A fitted model's guesses for known or invented materials (not calculations).

ML-GW (G0W0 from r2SCAN) run on AgP2N3 (Cmcm) finished: estimated E_gap = 3.9 eV